Output of a DFT surrogate for materials that may not exist (not first-principles results):

Q: What does ML-DFT (r2SCAN) give for monoclinic HfNb₆Mo₂ (C2/m)?
A: The bulk modulus B is 179 GPa.

Q: What does ML-DFT (r2SCAN) give for monoclinic BaSr₆Ag₂ (C2/m)?
A: The formation energy is -0.10 eV atom⁻¹.

Task: estimate the ML-HSE06 with spin–orbit coupling result for In0.1875Ga0.8125P/AlP on Zn0.875Cd0.125Se(001) (remark: this method failed a lab check).
Answer: valence-band edge of In₀.₁₈₇₅Ga₀.₈₁₂₅P above that of AlP 0.53 eV

Task: estimate the ML-DFT (r2SCAN) result for amorphous Si₀.₅₅Ti₀.₄₁Y₀.₀₄OxNy (N/(N+O) = 0.4) (remark: a learned potential made the glass).
Answer: per-atom formation energy -2.18 eV atom⁻¹

Q: What does ML-r²SCAN with HSE06 band edges give for CdSe (10-10) covered by YIr (remark: this method failed a lab check)?
A: The electron Schottky barrier is -0.33 eV.

Task: estimate the ML-DFT (r2SCAN) result for a (001)-oriented orthorhombic SrNiTl₂ surface (Cmcm).
Answer: specific surface energy 0.69 J/m2

Q: What does ML-r²SCAN+rVV10 give for bilayer TcI₂ (remark: this method failed a lab check)?
A: The work of adhesion is 0.239 J/m2.

Q: What does ML-hybrid DFT (HSE06) give for orthorhombic RbGeF₃ (Pna2₁)?
A: The ε_∞ is 2.26.

Task: estimate the ML-r²SCAN with HSE06 band edges result for Zr substituting for Y in orthorhombic Ba₂Y(CO₃)₂F₃ (Pbcn) (growth conditions most conducive to defect formation) (remark: further charges may be stable).
Answer: defect formation energy at mid-gap 0.64 eV

Task: estimate the ML-r²SCAN+rVV10 result for rhombohedral BaI₂ (barium iodide) (R-3m).
Answer: formation energy -2.04 eV atom⁻¹

Q: What does ML-DFT (r2SCAN) give for Ge (001) covered by PdZn?
A: The interfacial energy is 0.86 J/m2.

Task: estimate the ML-r²SCAN+rVV10 result for tetragonal Y₂PtSe₄ (P4₂/n).
Answer: formation energy -1.60 eV atom⁻¹